Neural-network predictions for possibly hypothetical materials.

With ML-HSE06, we obtain for Ba2SbO5 (Pnma, #62) a predicted band gap E_g of 0.8 eV. With ML-r2SCAN, we obtain for NiPdBi2 (P-3m1, #164) a free-carrier plasma frequency of 6.3 eV. With ML-r2SCAN+rVV10, we obtain for ordered K0.125Rb0.875AsS3 (C2/c, #15) a predicted band gap E_g of 2.0 eV. Calculations on Te0.89Hf0.11 glass with ML-r2SCAN with HSE06's shift (remark: a learned potential made the glass; this method failed a lab check) yield a predicted Tauc-plot optical bandgap of 0.7 eV.